Values estimated by a neural network for materials that may not exist:

Rh(001)/β-gallia-type Ga₂O₃(100) interface | ML-r2SCAN+rVV10 with HSE06 band edges | Ec − EF at the interface 0.7 eV
W(110) on WO3(010) (monoclinic tungsten trioxide structure) | ML-r2SCAN+rVV10 with HSE06 band edges | Ec − EF at the interface -0.1 eV
Pb(111) on LiCl(110) (rock salt structure) | ML-r2SCAN+rVV10 with HSE06 band edges | Ec − EF at the interface 3.8 eV
Cr(110)/BaO-terminated BaTiO₃(001) interface | ML-r2SCAN+rVV10 with HSE06 band edges | Ec − EF at the interface 0.4 eV
Ir(001)/corundum-type In₂O₃(112̄0) interface | ML-r2SCAN+rVV10 with HSE06 band edges | Ec − EF at the interface -0.2 eV
Ni(001) on ZnTiO3(10−14) (ilmenite structure) | ML-r2SCAN+rVV10 with HSE06 band edges | Ec − EF at the interface 1.5 eV
W(110)/LaOBr(001) interface | ML-r2SCAN+rVV10 with HSE06 band edges | Ec − EF at the interface 1.4 eV
Tl(0001)/LaInO₃(010) interface | ML-r2SCAN+rVV10 with HSE06 band edges | Ec − EF at the interface 1.7 eV
Sr(111)/corundum-type Ga₂O₃(112̄0) interface | ML-r2SCAN+rVV10 with HSE06 band edges | Ec − EF at the interface 0.0 eV
Ta(110) on La2SiO5(100) (X1 oxyorthosilicate structure) | ML-r2SCAN+rVV10 with HSE06 band edges | Ec − EF at the interface 1.8 eV
Co(0001)/Hf-terminated SrHfO₃(010) interface | ML-r2SCAN+rVV10 with HSE06 band edges | Ec − EF at the interface 2.6 eV
La(111)/AlF₃(101̄0) interface | ML-r2SCAN+rVV10 with HSE06 band edges | Ec − EF at the interface 2.6 eV
Hf(0001) on Hf-ended SrHfO3(010) (orthorhombic perovskite structure) | ML-r2SCAN+rVV10 with HSE06 band edges | Ec − EF at the interface 1.5 eV
Pt₃Sn(111)/LiTaO₃(112̄0) interface | ML-r2SCAN+rVV10 with HSE06 band edges | Ec − EF at the interface 1.8 eV
Li(110)/baddeleyite-type ZrO₂(111) interface | ML-r2SCAN+rVV10 with HSE06 band edges | Ec − EF at the interface 0.5 eV
Ga(010)/LiYF₄(112) interface | ML-r2SCAN+rVV10 with HSE06 band edges | Ec − EF at the interface 4.1 eV